Machine-learning estimates, not calculations

## RuAl₂(001) with a Ba₂SnO₄(001) overlayer
ML-r²SCAN+rVV10 results
interface separation energy: 0.88 J m-2

## AgCuS(010) with an In₄Se₃(010) overlayer
ML-r²SCAN+rVV10 results
interface separation energy: 0.41 J m-2

## As₂Te₃(100) with a MgO₂H₂(0001) overlayer
ML-r²SCAN+rVV10 results
interface separation energy: 0.19 J m-2

## Sr(111)/SiC(11−20) (4H structure)
ML-r²SCAN+rVV10 results
remark: this method failed its lab check
work of interfacial separation per unit area: 2.12 J m-2

## MgAl₂C₂(0001) with a FeRh(100) overlayer
ML-r²SCAN+rVV10 results
remark: this method failed a lab check: work of separation
interface separation energy: 2.84 J m-2

## Ti₂O(0001) with a Ru₇B₃(0001) overlayer
ML-r²SCAN+rVV10 results
interface separation energy: 6.34 J m-2

## MgB₂(10-11) with a ThTe(110) overlayer
ML-r²SCAN+rVV10 results
interface separation energy: 1.84 J m-2

## WB₂(0001) with an Ag(111) overlayer
ML-r²SCAN+rVV10 results
interface separation energy: 3.46 J m-2

## MgS(100) with a NdSe(100) overlayer
ML-r²SCAN+rVV10 results
remark: this method failed a lab check: work of separation
interface separation energy: 0.6 J m-2

## Li₂PdO₂(001) with a Rb₂TeCl₆(111) overlayer
ML-r²SCAN+rVV10 results
interface separation energy: 0.38 J m-2

## Al(100) with a LaNi₂(110) overlayer
ML-r²SCAN+rVV10 results
interface separation energy: 2.94 J m-2

## ZnSe(100) with a Ba₂CaWO₆(001) overlayer
ML-r²SCAN+rVV10 results
interface separation energy: 1.32 J m-2

## MoN(10-10) with a Pt(111) overlayer
ML-r²SCAN+rVV10 results
interface separation energy: 3.38 J m-2

## CoAl(110) with a NiSi(001) overlayer
ML-r²SCAN+rVV10 results
interface separation energy: 3.51 J m-2

## rhombohedral Al₂O₃(0001) with a Cr(111) overlayer
ML-r²SCAN+rVV10 results
remark: this method failed a lab check: work of separation
interface separation energy: 2.17 J m-2

## HfS₂(0001) with a RbTbSe₂(0001) overlayer
ML-r²SCAN+rVV10 results
interface separation energy: 0.33 J m-2

## P63/mmc Dy(10-11) on Fm-3m Mg2Ge(110)
ML-r²SCAN+rVV10 results
remark: this method failed a lab check: work of separation
interface separation energy: 1.81 J m-2

## BaMg₂Sb₂(0001) with a Zr₃O(0001) overlayer
ML-r²SCAN+rVV10 results
remark: this method failed a lab check: work of separation
interface separation energy: 1.72 J m-2

## YAlO₃(110) with a TiIr₃(111) overlayer
ML-r²SCAN+rVV10 results
remark: this method failed a lab check: work of separation
interface separation energy: 1.82 J m-2

## MnTe(10-10) with a Dy(0001) overlayer
ML-r²SCAN+rVV10 results
remark: this method failed a lab check: work of separation
interface separation energy: 1.73 J m-2

## AlF₃(01-12) with a Ti₃InN(110) overlayer
ML-r²SCAN+rVV10 results
remark: this method failed a lab check: work of separation
interface separation energy: 1.19 J m-2

## Ca₃SiO(100) with a cubic C(111) overlayer
ML-r²SCAN+rVV10 results
interface separation energy: 1.86 J m-2

## TiTe₂(0001) with a RuO₂(110) overlayer
ML-r²SCAN+rVV10 results
interface separation energy: 0.45 J m-2

## Ho(0001) with a SrHg(111) overlayer
ML-r²SCAN+rVV10 results
interface separation energy: 1.96 J m-2

## TbZn(100) with a NdCd(100) overlayer
ML-r²SCAN+rVV10 results
interface separation energy: 2.56 J m-2

## P4/mmm CuAu(101) on P4/nmm CuMnAs(100)
ML-r²SCAN+rVV10 results
interface separation energy: 2.28 J m-2

## Pm-3m Ti3InN(100) on Im-3m Mo(100)
ML-r²SCAN+rVV10 results
interface separation energy: 4.58 J m-2

## Fm-3m Ni(111) on P63/mmc InSe(0001)
ML-r²SCAN+rVV10 results
remark: this method failed a lab check: work of separation
interface separation energy: 1.08 J m-2

## InGaSb₂(112) [zincblende (110)] with a cubic GaN(110) overlayer
ML-r²SCAN+rVV10 results
interface separation energy: 1.11 J m-2

## t-ZrO₂(001) with a Ni(110) overlayer
ML-r²SCAN+rVV10 results
remark: this method failed a lab check: work of separation
interface separation energy: 1.77 J m-2

## Pt(111)/MoB₂(01−12) (rhombohedral MoB₂ type)
ML-r²SCAN+rVV10 results
remark: this method has passed no lab check, and failed one on pairs that react
work of interfacial separation per unit area: 4.08 J m-2

## Os(10-11) with a Pd₃B(110) overlayer
ML-r²SCAN+rVV10 results
interface separation energy: 4.64 J m-2